* SnMn2Ti2Hf (R-3m): ML-GGA-PBEsol DOS(EF) 0.8 per eV per atom